Estimated by a model fitted to DFT

| compound | symmetry | case | theory | remark | result |
|---|---|---|---|---|---|
| La2O3 | P-3m1 | Cl substituting O and migrating via a O vacancy carrying total charge +1, hexagonal | estimated r2SCAN | - | migration barrier 2.63 eV |
| 3C-SiC | - | W in interstitial configuration in the 0 charge state | surrogate HSE06 | - | migration enthalpy 2.45 eV |
| monoclinic ZrO2 | P21/c | one Cl atom in an interstitial position directly beside a single Fe interstitial | ML-estimated HSE06 | shallow levels aren't counted | 0/-1 level relative to the VBM 3.91 eV |
| crystalline InGaZnO4, with Ga and Zn ordered in rows | - | Si occupying one Zn site directly beside Li occupying one Zn site | surrogate HSE06 | - | complex binding energy, Li_Zn(-1) + Si_Zn(+2) → Li_Zn–Si_Zn(+1) 0.87 eV |